Q: What does ML-DFT (r2SCAN) give for Ta3MoZr2 (P6_3/mmc, no. 194)?
A: The formation energy is 0.0 eV/atom.

Q: What does ML-r²SCAN+rVV10 give for BiAgMgBa (F-43m, no. 216)?
A: The formation energy is -0.4 eV/atom.

Q: What does ML-r²SCAN+U+rVV10 give for MoYRa2O6 (Cm, no. 8)?
A: The formation energy is -3.1 eV/atom.

Q: What does ML-DFT (r2SCAN) give for PtSiBi2 (P2_1/c, no. 14)?
A: The formation energy is -0.2 eV/atom.

Task: estimate the ML-hybrid DFT (HSE06) result for Al5P3S3 (Pmm2).
Answer: formation energy -0.9 eV/atom

Task: estimate the ML-r²SCAN+U+rVV10 result for MnLiRbI4 (I-4, no. 82).
Answer: formation energy -1.2 eV/atom

Task: estimate the ML-r²SCAN+rVV10 result for ErSr5Te3F7 (Pnma, no. 62).
Answer: formation energy -3.5 eV/atom

Task: estimate the ML-DFT (r2SCAN) result for CrSbO3 (Pnma, no. 62).
Answer: formation energy -1.8 eV/atom

Q: What does ML-DFT (r2SCAN) give for VZrNiSi4SbSe (Amm2)?
A: The formation energy is -0.5 eV/atom.

Q: What does ML-DFT (r2SCAN) give for Y2ZnW3 (P4/mmm, no. 123)?
A: The formation energy is 0.1 eV/atom.

Task: estimate the ML-r²SCAN+rVV10 result for PdMn2Te6 (P-31m, no. 162).
Answer: formation energy -0.4 eV/atom

Q: What does ML-r²SCAN+U give for Ta2SnCoO8 (C2/c, no. 15)?
A: The formation energy is -2.6 eV/atom.